Output of a DFT surrogate:

With ML-r2SCAN, we obtain for the (10-10) surface of CsMnH3 [P6_3/mmc] an ionization energy of 2.23 eV. With ML-r²SCAN with hybrid band edges, we obtain for a film of a-Hf0.8La0.2O1.38N0.35 on GaN (remark: a learned potential made the glass; this method failed a lab check) an electron barrier of 1.41 eV.